Approximate values: calculated results with some random noise added.

With approximate r2SCAN+rVV10 with HSE06 band edges, the hole Schottky barrier for a WC-type MoP (10-10) contact on cubic Ge (100) (remark: this method failed a lab check: a barrier's change between two metals on one substrate) is about 0.17 eV.
Approximate DFT-HSE06 puts the pair binding energy (neutral defects, > 0 is attractive) for the complex formed by a silicon atom occupying a hafnium lattice site and a vacant oxygen site in ferroelectric orthorhombic hafnium(IV) oxide at about 1.07 eV.
As for As_Si at the a-Ti<sub>0.50</sub>Si<sub>0.50</sub>/Si contact (plane 3, site 4, 4 Si neighbours, sample 14), the electron SBH shift with approximate HSE06 + SOC comes out at -0.13 eV.
Note that the approximate DFT-r2SCAN segregation energy E<sub>seg</sub> from the In<sub>0.5</sub>Ga<sub>0.5</sub>P interior for Se_P at the In<sub>0.5</sub>Al<sub>0.5</sub>P/In<sub>0.5</sub>Ga<sub>0.5</sub>P(001) interface (1.55×10¹⁴ per cm²) is 0.1 eV.
In the case of Ge on (001)-oriented Si<sub>0.25</sub>Ge<sub>0.75</sub> with In occupying Ge or Si lattice sites at the interface (1.59×10¹⁴ per cm²) (remark: the alloy is an ordered stand-in), the energy with respect to the main interfacial site when replacing Ge in the germanium interior from approximate DFT-HSE06 is about -0.01 eV.
